Surrogate-model predictions

compound, method, remark, work of separation [J/m²]
TaSb₂(001) (C2/m) on a NiSi(111) (Pnma) substrate, ML-r²SCAN+rVV10, -, 3.2
Pm-3n Nb3Ge(111) on P63/mmc Mg(10-10), ML-r²SCAN+rVV10, -, 2.2
TiIr₃(100) (Pm3̄m) on a ZrC(100) (Fm3̄m) substrate, ML-r²SCAN+rVV10, -, 3.3
Fm-3m Ag(110) on I4/mcm Mo5Si3(110), ML-r²SCAN+rVV10, -, 2.5
MgGeN₂(010) (Pna2₁) on an AlGaN₂(100) (Pmc2₁) [wurtzite (11-20)] substrate, ML-r²SCAN+rVV10, -, 4.6
Fe(100) (Im3̄m) on a V(100) (Im3̄m) substrate, ML-r²SCAN+rVV10, -, 6.3
LaRh₂(111) (Fd3̄m) on a RbF(100) (Fm3̄m) substrate, ML-r²SCAN+rVV10, this method failed a lab check: work of separation, 0.6
TiH₂(101) (I4/mmm) on a LiZn(100) (Fd3̄m) substrate, ML-r²SCAN+rVV10, -, 1.4
Zr₂Ni(110) (I4/mcm) on an OsSb₂(110) (Pnnm) substrate, ML-r²SCAN+rVV10, this method failed a lab check: work of separation, 3.2
AlSb(110) (F4̄3m) on a Ba₂ZrO₄(001) (I4/mmm) substrate, ML-r²SCAN+rVV10, -, 0.7
CoPt(001) (P4/mmm) on a BaZnO₂(011̄2) (P3₁21) substrate, ML-r²SCAN+rVV10, this method failed a lab check: work of separation, 1.8
Y₂BiO₂(101) (I4/mmm) on a CoPt(100) (P4/mmm) substrate, ML-r²SCAN+rVV10, -, 2.4
Fm-3m TiN(100) on Pm-3m ErMg(110), ML-r²SCAN+rVV10, -, 2.1
P4/mmm CuAu(110) on P63/mmc PtSn(10-10), ML-r²SCAN+rVV10, -, 1.9
Sr₃SnO(100) (Pm3̄m) on an InTe(111) (Fm3̄m) substrate, ML-r²SCAN+rVV10, -, 1.6
Ta₃Al₂C(110) (P4₁32) on an AlInP₂(112) (P4̄m2) [zincblende (110)] substrate, ML-r²SCAN+rVV10, this method failed a lab check: work of separation, 2.3